These calculated values have been blurred a little, so none is exact

formula	space group	system	theory	remark	result
InGaZnO4	P2/m	Si on Ga's site next to interstitial F, an ordered alloy	approximate HSE06	Si_Ga–F_i(0) can rearrange into a lower defect; Si_Ga–F_i can rearrange into a lower defect; F_i can rearrange into a lower defect	binding energy (Fermi level at mid-gap) 0.45 eV
2H-WSe2	-	O at a site normally held by Se next to the Ta_W substitutional defect	approximate HSE06	-	binding energy (positive if they attract) (O_Se(0) + Ta_W(-1) → O_Se–Ta_W(-1)) 0.27 eV
wurtzite GaN	-	nearest-neighbor pair of interstitial F and a Ca atom occupying a Ga site	approximate HSE06	Ca_Ga–F_i(0) can rearrange into a lower defect; Ca_Ga–F_i can rearrange into a lower defect; F_i can rearrange into a lower defect	energy lowering upon pairing, Ca_Ga(-1) + F_i(+1) → Ca_Ga–F_i(0) 0.56 eV
β-Ga2O3	-	Cl replacing an O atom paired with Zn on the Ga site	approximate HSE06	-	Fermi-level-dependent binding energy at the conduction band's bottom 1.2 eV
polar orthorhombic HfO2	-	La_Hf-Ta_Hf pair	approximate HSE06	some electrons of La_Hf–Ta_Hf(-5) may be the host's own; La_Hf–Ta_Hf(-5) may not be converged; some electrons of La_Hf–Ta_Hf(-6) may be the host's own; La_Hf–Ta_Hf(-6) may not be converged	transition level above valence band (-5/-6) 5.75 eV
sinoite (Si2N2O)	-	O_N-V_N pair	approximate HSE06	v_N(0) can rearrange into a lower defect; v_N can rearrange into a lower defect	binding energy when E_F lies at mid-gap 1.81 eV
HfZrO4	Pc	Ta on Hf's site next to Y on Hf's site, an ordered alloy	approximate HSE06	-	complex binding energy with E_F at mid-gap -0.02 eV
alpha-Al2O3	-	Mg in place of one Al atom next to a vacant Al site	approximate HSE06	Mg_Al–v_Al(+1) can rearrange into a lower defect; the host may rearrange around Mg_Al–v_Al(+1); Mg_Al–v_Al(0) can rearrange into a lower defect; Mg_Al–v_Al can rearrange into a lower defect	CBM-referenced depth of ε(+1/0) 7.22 eV
BN	-	F interstitial carrying total charge -1, zinc-blende	approximate r2SCAN	r2SCAN's barrier changed by -0.42 eV from the smaller supercell to the larger, so it may not be converged in the cell's size	migration barrier (in all three dimensions) 1.44 eV
2H-MoS2	P63/mmc	P_S substitutional defect and P occupying one S site on neighbouring sites	approximate HSE06	P_S–P_S(-2) has its parts in two layers	binding energy (positive if they attract) (P_S(-1) + P_S(-1) → P_S–P_S(-2)) -0.03 eV
germanium	-	As on Ge's site next to As on Ge's site	approximate HSE06	-	position of the +2/+1 level above the VBM 0.29 eV
ZnSe	-	H_int [+1], zinc-blende	approximate HSE06	-	rate-limiting migration barrier (in all three dimensions) 0.29 eV
rutile SnO2	-	O vacancy beside substitutional N on the O sublattice	approximate HSE06	-	energy gain upon N_O(0) + v_O(+1) → N_O–v_O(+1) 1.92 eV
zinc-blende CdTe	F-43m	Cl in place of one Te atom beside Cl on the Te site	approximate HSE06	the host may rearrange around Cl_Te–Cl_Te(0)	binding energy (attraction positive) for Cl_Te(+1) + Cl_Te(+1) + 2 e⁻ → Cl_Te–Cl_Te(0) 0.21 eV
monoclinic ZrO2	-	Cl occupying one O site and Ca at a site normally held by Zr on neighbouring sites	approximate HSE06	-	binding energy with the Fermi level at mid-gap 0.81 eV
GaAs	F-43m	Si interstitial, q = +2, zinc-blende	approximate r2SCAN	-	migration barrier (in all three dimensions) 1.01 eV
hexagonal La2O3	P-3m1	complex of silicon on the lanthanum site and an O_i interstitial	approximate HSE06	the host may rearrange around O_i(+2)	defect-pair binding energy for Si_La(+1) + O_i(+2) → Si_La–O_i(+3) -0.03 eV
4H-SiC	-	Sc_Si-V_Si complex	approximate HSE06	Sc_Si–v_Si(0) can rearrange into a lower defect; the host may rearrange around Sc_Si–v_Si(0); Sc_Si–v_Si can rearrange into a lower defect; v_Si can rearrange into a lower defect	equilibrium binding energy at the valence band's top 0.94 eV
Si-I	-	B on Si's site next to N on Si's site	approximate HSE06	-	energy gain upon B_Si(-1) + N_Si(+1) → B_Si–N_Si(0) 0.88 eV
ZnTe	F-43m	migration of interstitial silicon, zinc-blende, charge +2	approximate r2SCAN	-	rate-limiting migration barrier (in all three dimensions) 0.9 eV
bixbyite Sc2O3	-	first-neighbour pair formed by a vacancy on the O sublattice and F on the O sublattice	approximate HSE06	-	0/-1 thermodynamic level (from VBM) 5.82 eV
HfSiO4	I41/amd	Y substituting for Hf as a nearest neighbour of the N_O substitutional defect	approximate HSE06	the host may rearrange around N_O–Y_Hf(+1)	binding energy of the pair in charge state +1 0.47 eV
tetragonal SrTiO3	I4/mcm	Al substituting for Ti in the first coordination shell of one F atom in place of a host O atom	approximate HSE06	sensitive to the host's soft mode; the perfect host can distort, which the reference lacks	+1/0 thermodynamic level (from VBM) 0.73 eV
garnet Y3Al5O12	-	Cr on interstitial sites, q = +3, unpaired electrons: 3	approximate r2SCAN	-	rate-limiting migration barrier (in all three dimensions) 0.95 eV